Estimated by a model fitted to DFT

monoclinic HfO<sub>2</sub>, manganese interstitial defect paired with a nitrogen interstitial defect by ML-HSE06 → complex binding energy (E<sub>F</sub> at midgap, positive means attraction) 1.45 eV